Calculated results with some random noise added

compound, case, method, charge-conserving binding energy for Si_Hf(-2) + Y_Hf(-1) → Si_Hf–Y_Hf(-3) [eV]
polar orthorhombic HfO2, Si_Hf-Y_Hf complex, approximate HSE06, -0.63